Estimated by a model fitted to DFT

We ran ML-r2SCAN+rVV10 on rhombohedral RbSmO<sub>2</sub>(10-14) covered by cubic HfPdSn(110) and found that its work of interfacial separation is 1.28 J/m².
We ran ML-r2SCAN+rVV10 on P63/mcm Zr5Al3C(10-10) on P4/nmm LaOBr(001) (remark: this method failed a lab check: work of separation) and found that its work of interfacial separation is 0.44 J/m².
We ran ML-r2SCAN+rVV10 on P-421m BaS3(100) on P-3m1 Pr2O2S(0001) and found that its work of interfacial separation is 0.71 J/m².
We ran ML-r2SCAN+rVV10 on orthorhombic NiSi(111) covered by bcc Cr(100) and found that its work of interfacial separation is 3.76 J/m².
We ran ML-r2SCAN+rVV10 on the Mo(110)/ReO<sub>3</sub>(110) (rhenium trioxide structure) interface (remark: this method has passed no lab check, and failed one on pairs that react) and found that its work of separation (WoS) is 2.47 J/m².
When hexagonal Sr(0001) covered by cubic MgPd(100) is calculated with ML-r2SCAN+rVV10, the work of interfacial separation is 2.35 J/m².
We ran ML-r2SCAN+rVV10 on F-43m BN(110) on Fm-3m Cs2ZrCl6(100) and found that its work of interfacial separation is 0.21 J/m².
When ferroelectric orthorhombic HfO<sub>2</sub>(100) covered by trigonal Ti<sub>2</sub>O(0001) is calculated with ML-r2SCAN+rVV10 (remark: this method failed a lab check: work of separation), the work of interfacial separation is 3.18 J/m².
When the Cu(111)/Hf-ended SrHfO<sub>3</sub>(101) (orthorhombic perovskite structure) interface is calculated with ML-r2SCAN+rVV10 (remark: this method failed a lab check: a work of adhesion's change between two substrates), the work of separation (WoS) is 1.26 J/m².
When trigonal CaI<sub>2</sub>(0001) covered by tetragonal SmSF(001) is calculated with ML-r2SCAN+rVV10, the work of interfacial separation is 0.18 J/m².
When Fm-3m Rh2P(111) on Fd-3m Si(111) is calculated with ML-r2SCAN+rVV10 (remark: this method failed a lab check: work of separation), the work of interfacial separation is 3.01 J/m².
When Pm-3m ScPt(110) on Pnnm Pd2B(110) is calculated with ML-r2SCAN+rVV10, the work of interfacial separation is 2.64 J/m².